Surrogate-model predictions

compound  symmetry  system  method  remark  result
wurtzite GaN  -  Sr at a Ga site beside an As atom occupying a N site  surrogate HSE06  -  binding energy (positive if they attract) (As_N(0) + Sr_Ga(-1) → As_N–Sr_Ga(-1)) -0.35 eV
corundum (alumina)  -  defect pair of a Fe substitutional on Al and vanadium at an interstitial site  estimated HSE  -  binding energy of the complex (positive means attraction) for (Fe_Al-vanadium_i)^{-2} from Fe_Al^{-1} + vanadium_i^{-1} 1.59 eV
baddeleyite-type HfO2  -  Ba_Hf-Re_Hf complex  surrogate HSE06  shallow levels aren't counted  thermodynamic charge transition level (-1/-2) from the valence band 4.22 eV
ZnS  F-43m  interstitial Sc diffusion, zinc-blende, charge +3  surrogate r2SCAN  -  migration barrier 1.45 eV
β-Ga2O3  -  complex of As replacing an O atom and a Sr atom occupying a Ga site  ML-estimated HSE06  -  binding energy associated with As_O(-1) + Sr_Ga(-1) → As_O–Sr_Ga(-2) -0.61 eV
Hf0.5Zr0.5O2 in hafnia's polar orthorhombic form, with Hf and Zr in alternate (001) planes  -  Fe interstitial in the +2 charge state  estimated HSE06  -  migration barrier 2.13 eV
wurtzite AlN  -  first-neighbour pair formed by a single Ta atom replacing Al and As occupying one N site  ML-predicted HSE06  -  binding energy of the complex formed via As_N(0) + Ta_Al(0) → As_N–Ta_Al(0) 0.77 eV
bixbyite In2O3  Ia-3  nearest-neighbour configuration of a single Ba atom replacing In and one Ga atom in place of a host In atom  estimated HSE06  shallow levels aren't counted  transition level below conduction band (+1/0) 2 eV